Estimates from a network trained on simulations (not simulated directly)

Lu₄Ge₃SO₁₄ (No. 2) / ML-r2SCAN+U and HSE06 / electronic polarizability volume 30.5 Å³ per formula unit
SrO₃ (No. 11) / ML-r2SCAN and r2SCAN+rVV10 / electronic polarizability volume 4.87 Å³ per formula unit
SrZr3Si4O10F10 (Fm-3m) / ML-r2SCAN / electronic polarizability volume 31.2 Å³ per formula unit
Ca₂HgSe₂Br₂ (No. 43) / ML-HSE06 / electronic polarizability volume 28.0 Å³ per formula unit
Mg₂InVO₆ (No. 14) / ML-HSE06 / electronic polarizability volume 13.9 Å³ per formula unit
Ca₂TaIn₃N₆ (No. 2) / ML-r2SCAN / electronic polarizability volume 28.2 Å³ per formula unit
Mn₅SeS₄ (No. 119) / ML-HSE06 / electronic polarizability volume 27.6 Å³ per formula unit
MnFeHfN₃ (No. 31) / ML-HSE06 / electronic polarizability volume 12.7 Å³ per formula unit